Estimates, from a fitted model

Columns: ML-estimated fundamental gap [eV]; ML-estimated melting point [K]
Bi1.32Sb0.68Te2S | 0.30 898
Cu8Si0.6Ge0.4Se6 | 1.24 1197
TiCo0.41Ni0.59O3 | 2.27 1773
Ba2LaGa0.94In0.06S5 | 3.19 1626
Cl3Ni0.9RbTi0.1 | 2.74 910
O4AgBa2 | 1.39 1463
Dy3Mg0.4Zn0.1SiS7 | 2.71 1586
Na2BaO2 | 4.38 1558